According to ML-DFT (r2SCAN), zinc blende beryllium oxide has a r2SCAN electronic dielectric constant of 2.98.
According to ML-DFT (r2SCAN), natrochalcite NaCu2H3S2O10 has an ion-clamped dielectric constant of 3.07.
According to ML-DFT (r2SCAN), Ba2BiScTi2O9 (space group No. 65) has an ion-clamped dielectric constant of 5.95.
At the ML-hybrid DFT (HSE06) level, RuTlTeO6 (space group No. 7) shows an ion-clamped dielectric constant of 6.45.
According to ML-r2SCAN and r2SCAN+rVV10, Zn2HgBiS2O3 (space group No. 2) has an ion-clamped dielectric constant of 6.21.
At the ML-DFT (r2SCAN) level, Y2ZrO5 (space group C2/m) shows a r2SCAN electronic dielectric constant of 4.02.
At the ML-r2SCAN+rVV10 and HSE06 level, Bi4Te3Se3 (space group No. 65) shows an ion-clamped dielectric constant of 21.3.
According to ML-hybrid DFT (HSE06), As4Y2O9 (space group No. 161) has an ion-clamped dielectric constant of 3.19.
According to ML-hybrid DFT (HSE06), LaScO2S (space group P4mm) has an ion-clamped dielectric constant of 4.45.
At the ML-r2SCAN+U and HSE06 level, GaRh2V3O12 (space group P-3m1) shows an ion-clamped dielectric constant of 4.96.
At the ML-DFT (r2SCAN) level, C8H11N9O5 (space group P21/m) shows a r2SCAN electronic dielectric constant of 2.92.
According to ML-DFT (r2SCAN), Sr2InSbSe5 (space group No. 36) has a r2SCAN electronic dielectric constant of 8.2.